Estimates, from a fitted model

# ML-estimated lattice constant a [nm]
AlNdSb2 [I4_1/amd] 0.68
Ce3Nb [Fm-3m] 0.76
TlIn0.94Ga0.06Te2.04 [I4/mcm] 0.88
Ti0.02Nb0.98N [Fm-3m] 0.466
PGaRe [P4/nmm] 0.397
NbVCoO6 [P4_2/mnm] 0.486
GaO6TeY [P312] 0.513
Li2SiPt [F-43m] 0.600
HBiMo2O8 [I4_1/a] 0.559
CrZnNaCl6 [P4_2/mnm] 0.72
Mn4CoCs5F15 [P6_3/mmc] 0.608
RuNiPO [P4/nmm] 0.431
Zr0.84Zn2Hf0.16 [Fd-3m] 0.82
Ca0.98Fe3.84Rh0.16Sb12.08 [Im-3] 0.94
Al18Au2Mg3 [Fd-3m] 0.97
Ba12Ta9O20F29 [I4/m] 0.67
Ge0.6Ti0.4O2 [P4_2/mnm] 0.446
AgNd2Te4 [Fd-3m] 1.22
ReCuO3 [Pm-3m] 0.419
VSiSe2 [Fm-3m] 0.465
Ca4PdO6 [R-3c] 0.94
Ni0.98Rh1.02P [P-62m] 0.505
Eu0.49La0.51Pd3B0.48 [Pm-3m] 0.546
Cd2TaPO6 [I4/m] 0.88
Ba3Dy2H2O5 [I4/mmm] 0.426
Bi2CI2 [P-3m1] 0.551
Cu0.03Cd0.97Cr2S4 [Fd-3m] 1.05
GeV2S6 [R3] 0.66
Hg0.43Fe0.57Cu2GeS4 [I-42m] 0.570
GaZn2RbCl2O3 [R32] 0.500
Mn6Ho2Si3 [P-62m] 0.77
NdP2BiO8 [I4_1/amd] 0.75